Properties predicted by machine learning for known or invented materials:

We ran ML-r2SCAN+U on an orthorhombic HfVO₄(100) slab [#29] (from the bulk band edges) and found that its ionization energy is 6.19 eV.
When a triclinic KRb₂RaNpBr₁₀(011) slab [#2] (from the bulk band edges) is calculated with ML-HSE06, the ionization energy is 6.83 eV.
When a tetragonal BAlAs₂(110) slab [#122] (from the bulk band edges) is calculated with ML-r2SCAN, the ionization energy is 5.16 eV.
We ran ML-r2SCAN+rVV10 on a monoclinic Cd₂Sn₂As₃P(101) slab [#5] (from the bulk band edges) and found that its ionization energy is 5.03 eV.
When a tetragonal TaGaO₄(100) slab [#115] (from the bulk band edges) is calculated with ML-r2SCAN, the ionization energy is 7.85 eV.
We ran ML-r2SCAN+rVV10 on a hexagonal CsCd₅In₅Te₃Se₁₀(101̄2) slab [#188] (from the bulk band edges) and found that its ionization energy is 5.61 eV.
We ran ML-HSE06 on a trigonal Zn₁₄In₃Ge₁₄As₉P₂₂(101̄0) slab [#163] (from the bulk band edges) and found that its ionization energy is 5.01 eV.
When an orthorhombic sodium potassium fluorosilicate(100) slab [#33] (from the bulk band edges) is calculated with ML-r2SCAN, the ionization energy is 8.66 eV.
When the (100) surface of Sr2BiGdSe5 [Cmc21] (from the bulk band edges) is calculated with ML-r2SCAN+rVV10, the ionization energy is 4.89 eV.
When a monoclinic Pb₂NbO₂(SeO₃)₂Br(100) slab [#4] (from the bulk band edges) is calculated with ML-r2SCAN, the ionization energy is 6.84 eV.
We ran ML-r2SCAN+rVV10 on the (0001) surface of KAl2GeAs [P-3m1] (from the bulk band edges) and found that its ionization energy is 1.72 eV.
When a trigonal RbAgHfF₆(0001) slab [#163] (from the bulk band edges) is calculated with ML-HSE06, the ionization energy is 6.63 eV.
When the (100) surface of FeTa2O6 [P42/mnm] (from the bulk band edges) is calculated with ML-HSE06, the ionization energy is 7.15 eV.
We ran ML-HSE06 on a monoclinic Ba₂CaUO₆(010) slab [#14] (from the bulk band edges) and found that its ionization energy is 6.71 eV.
We ran ML-HSE06 on a tetragonal RhTaO₄(001) slab [#113] (from the bulk band edges) and found that its ionization energy is 6.25 eV.
When the (100) surface of Sr2MnAs2 [Cmc21] (from the bulk band edges) is calculated with ML-r2SCAN+rVV10, the ionization energy is 4.02 eV.
When the (100) surface of AlAs [F-43m] (from the bulk band edges) is calculated with ML-HSE06, the ionization energy is 5.75 eV.
We ran ML-r2SCAN on an orthorhombic SrSc₂S₄(100) slab [#63] (from the bulk band edges) and found that its ionization energy is 5.52 eV.
We ran ML-r2SCAN on a rhombohedral LuCo(BO₃)₂(011̄2) slab [#148] (from the bulk band edges) and found that its ionization energy is 7.68 eV.
We ran ML-r2SCAN on a monoclinic diiron trioxide(101̄) slab [#14] (from the bulk band edges) and found that its ionization energy is 6.61 eV.
We ran ML-r2SCAN on an olivine-type Mg₂GeSe₄(101) slab (from the bulk band edges) and found that its ionization energy is 6.22 eV.
When an orthorhombic RbCuS(011) slab [#63] (from the bulk band edges) is calculated with ML-r2SCAN+rVV10, the ionization energy is 3.50 eV.
We ran ML-HSE06 on the (001) surface of Ba3Al2N4 [Pnna] (from the bulk band edges) and found that its ionization energy is 2.02 eV.
We ran ML-HSE06 on a tetragonal magnesium indium selenide(110) slab [#82] (from the bulk band edges) and found that its ionization energy is 6.86 eV.
We ran ML-HSE06 on an orthorhombic Mg₃NiO₄(110) slab [#31] (from the bulk band edges) and found that its ionization energy is 5.83 eV.
When a trigonal Nd₆In₂Hg₂S₇O₇(0001) slab [#143] (from the bulk band edges) is calculated with ML-r2SCAN (remark: 4f levels left out), the ionization energy is 5.73 eV.
We ran ML-HSE06 on the (010) surface of Ag2TeS3 [Cc] (from the bulk band edges) and found that its ionization energy is 6.24 eV.
We ran ML-HSE06 on the (01-15) surface of TlLuTe2 [R-3m] (from the bulk band edges) and found that its ionization energy is 4.07 eV.
We ran ML-r2SCAN+rVV10 on the (121) surface of RbInTeSe [Ima2] (from the bulk band edges) and found that its ionization energy is 5.32 eV.
We ran ML-r2SCAN on the (01-18) surface of Sr2Zr2NbInO10 [R3m] (from the bulk band edges) and found that its ionization energy is 6.13 eV.
We ran ML-r2SCAN on a triclinic La₂AlWN₅(11̄0) slab [#1] (from the bulk band edges) and found that its ionization energy is 4.28 eV.
When an orthorhombic Mg₁₅Cl₄O₁₂F₂(010) slab [#72] (from the bulk band edges) is calculated with ML-r2SCAN, the ionization energy is 6.22 eV.